Formula	Space group	System	Functional	Remark	Result
rhombohedral Na2Pt3P	R-3m, #166	(10-10) facet	ML-r²SCAN	-	surface energy 0.93 J/m²
hexagonal GaN(0001)A grown on InPS4(100)	-	-	ML-r²SCAN+rVV10	this method failed a lab check	work of separation 1.67 J/m²